Surrogate-model predictions

We ran ML-predicted DFT (r2SCAN) on N migration by the interstitial mechanism in ZrSiO4 (space group I41/amd) (zircon-type, charge +1) and found that its migration barrier is 1.76 eV.
We ran ML-DFT (r2SCAN) on Cl hopping between interstitial positions in yttrium oxide (Y2O3) (space group Ia-3) (bixbyite, 1+ charge state) and found that its migration barrier is 1.58 eV.
When W hopping between interstitial positions in gallium phosphide (GaP) (6+ charge state) is calculated with ML-DFT (r2SCAN), the migration barrier is 2.55 eV.
When In hopping between interstitial positions in silicon carbide (SiC) (space group P63mc) (4H, 3+ charge state) is calculated with surrogate DFT (r2SCAN), the migration barrier is 2.28 eV.